Within ML-r2SCAN, Ho6ErS8 [Fm-3m] is found to have an interband imaginary permittivity ε″ at 3 eV of 0.9.
Hf4Sc8Ag3Bi3N6 [P-6m2] was studied in ML-r2SCAN, where its interband imaginary permittivity ε″ at 3 eV equals 11.
ScZn2Sb [P4/mmm] was studied in ML-r2SCAN, where its interband imaginary permittivity ε″ at 3 eV equals 14.
Au5Zn2Al [Pbam] was studied in ML-r2SCAN, where its interband imaginary permittivity ε″ at 3 eV equals 8.
CeScMnAgRu2 [Immm] was studied in ML-r2SCAN, where its interband imaginary permittivity ε″ at 3 eV equals 18.
Y2CaAu3Mg4 [P-4m2] was studied in ML-r2SCAN, where its interband imaginary permittivity ε″ at 3 eV equals 6.1.
Zr6Sc7NbAlAs5 [P2/c] was studied in ML-r2SCAN, where its interband imaginary permittivity ε″ at 3 eV equals 13.
Within ML-r2SCAN, Y2Al3Ga2 [C2/m] is found to have an interband imaginary permittivity ε″ at 3 eV of 18.
Within ML-r2SCAN, Ba6AgAl [I4/mmm] is found to have an interband imaginary permittivity ε″ at 3 eV of 5.4.
Y3Al4CuPd4 [C2/c] was studied in ML-r2SCAN, where its interband imaginary permittivity ε″ at 3 eV equals 8.
CaNi4NGe2 [P4/mmm] was studied in ML-r2SCAN, where its interband imaginary permittivity ε″ at 3 eV equals 9.
ScZr2Ir5B2 [P4/mbm] was studied in ML-r2SCAN, where its interband imaginary permittivity ε″ at 3 eV equals 21.
Within ML-r2SCAN, Mg5Rh2 [P63/mmc] is found to have an interband imaginary permittivity ε″ at 3 eV of 11.
Within ML-r2SCAN, Ba2AgZn2 [C2/c] is found to have an interband imaginary permittivity ε″ at 3 eV of 5.3.
RhAlGeSn [F-43m] was studied in ML-r2SCAN, where its interband imaginary permittivity ε″ at 3 eV equals 16.
Ca2Pt8P [C2/c] was studied in ML-r2SCAN, where its interband imaginary permittivity ε″ at 3 eV equals 12.